Estimates, from a fitted model

Columns: ML-estimated average atomic volume [Å³ per atom]; ML-estimated thermal conductivity k [W/m·K]; ML-estimated modulus of compression [GPa]
KH2C6Se4Au4O2 = 18.99 1.3 16.6
InBa<sub>3</sub>H<sub>3</sub>F<sub>6</sub> = 16.45 1.3 40.5
PrHf2F11 (No. 72) = 14.96 2.2 64
Nd<sub>2</sub>BaO<sub>10</sub>Si<sub>3</sub> = 13.79 1.3 95
SrTeH10C3N2 = 11.42 1.7 15.8
Y<sub>8</sub>H<sub>15</sub>C<sub>3</sub>O<sub>25</sub>F (P6<sub>3</sub>, No. 173) = 10.44 1.6 82
Eu3.76Mg0.24H23Si6 = 12.05 2.6 24.8
Gd2Tl2Al2Ga = 22.8 12 67
Li<sub>0.9</sub>Pd<sub>0.1</sub>P = 16.30 2.5 44.9
Na2PtCl4 = 24.6 1.1 17.0
FePH<sub>4</sub>NO<sub>3.25</sub>S<sub>0.75</sub>F = 10.50 1.6 38.4
CuBrF = 18.45 2.5 22.7
Au<sub>2</sub>TlBe<sub>2</sub>Mn<sub>2</sub> = 15.14 9 101
Ga<sub>2</sub>MgBa<sub>2</sub>CaF<sub>14</sub> = 13.32 1.5 58
KGe<sub>3</sub>Sb<sub>3</sub> (Pnma, No. 62) = 30.2 1.6 22.2
Pb<sub>2</sub>TaSe<sub>2</sub>NO<sub>8</sub> = 15.24 0.9 48.3
H<sub>12</sub>N<sub>2</sub>C<sub>4</sub>Se<sub>2</sub>O<sub>7</sub> = 9.70 1.3 17.1
Bi<sub>2</sub>In<sub>2</sub>Zr<sub>16</sub>B<sub>4</sub>As<sub>2</sub>Se<sub>7</sub> = 19.43 5.1 115
Sc<sub>7</sub>P<sub>9</sub>N<sub>22</sub> = 10.33 13 189
NH<sub>6</sub>SiC<sub>2</sub>OSr<sub>3</sub> = 12.77 1.4 37.7
IrInCa = 21.8 16 93
CuC3S3 (C2/m) = 18.23 2.9 17.1
Ge<sub>14</sub>Sb<sub>11</sub>Pt<sub>8</sub> = 21.5 5.2 122
NdRbH<sub>2</sub>S<sub>2</sub>O<sub>9</sub> = 13.21 1.2 42.4